FeRhCu2 (I-4m2), neutral Cu vacancy, Cu-rich by ML-HSE06 → E_f 1.3 eV
orthorhombic Be4SiO6 (C222), neutral O vacancy, O-rich growth conditions by ML-r²SCAN → E_f 7.0 eV